Machine-learning estimates, not calculations

We ran ML-HSE06 on a substitutional Ga impurity at the Si site complexed with a Si-on-N antisite defect in disilicon dinitride oxide [Cmc21, no. 36] and found that its E_bind ((Ga_{Si}-Si_{N})¹⁻ formed from Ga_{Si}¹⁻ + Si_{N}⁰, > 0 is attractive) is 0.21 eV.
We ran ML-predicted HSE06 on a substitutional Ti impurity at the Si site complexed with a substitutional Ti impurity at the Si site in 4H-silicon carbide (remark: shallow levels aren't counted) and found that its charge-state transition level (0/1−) referenced to the VBM is 2.85 eV.
When a substitutional Al impurity at the Ga site complexed with H at an interstitial site in zinc-blende gallium arsenide [F-43m, no. 216] is calculated with ML-predicted HSE06 (remark: shallow levels aren't counted), the charge-state transition level (1+/1−) referenced to the VBM is 0.83 eV.
We ran ML-predicted HSE06 on a substitutional Ti impurity at the W site complexed with a substitutional Zn impurity at the W site in 2H-tungsten diselenide (remark: shallow levels aren't counted) and found that its charge-state transition level (0/1−) referenced to the VBM is 0.16 eV.
We ran surrogate HSE06 on B on Ga's site next to Zr on Ga's site in β-Ga2O3 [C2/m] (remark: shallow levels aren't counted) and found that its charge-state transition level (2+/1+) referenced to the VBM is 0.29 eV.
When F on O's site next to Fe on Hf's site in HfZrO4 [Pc] (an ordered alloy) is calculated with ML-estimated HSE06, the E_bind ((F_{O}-Fe_{Hf})⁵⁻ formed from F_{O}¹⁻ + Fe_{Hf}⁴⁻, > 0 is attractive) is 0.41 eV.
We ran surrogate HSE06 on a substitutional Y impurity at the Ga site complexed with F at an interstitial site in wurtzite gallium nitride (remark: shallow levels aren't counted) and found that its charge-state transition level (0/1−) referenced to the VBM is 0.63 eV.
When a substitutional Sn impurity at the Al site complexed with a substitutional W impurity at the Al site in B3 aluminum arsenide is calculated with ML-predicted HSE06 (remark: shallow levels aren't counted), the charge-state transition level (3+/2+) under the CBM is 1.85 eV.
We ran estimated HSE06 on a substitutional As impurity at the Ge site complexed with a substitutional Na impurity at the Ge site in rutile germanium dioxide [P42/mnm, no. 136] and found that its E_bind (E_F at midgap, > 0 is attractive) is 1.42 eV.
When a substitutional Cl impurity at the N site complexed with Mn at an interstitial site in zinc-blende boron nitride is calculated with estimated HSE06 (remark: shallow levels aren't counted), the charge-state transition level (3+/2+) referenced to the VBM is 2.27 eV.
When interstitial F next to interstitial Fe in hexagonal La2O3 [P-3m1] is calculated with ML-predicted HSE06 (remark: shallow levels aren't counted), the charge-state transition level (0/1−) referenced to the VBM is 3.6 eV.
When a substitutional P impurity at the Si site complexed with a substitutional Te impurity at the O site in α-quartz silica is calculated with ML-predicted HSE06, the E_bind (neutral defects, > 0 is attractive) is 1.46 eV.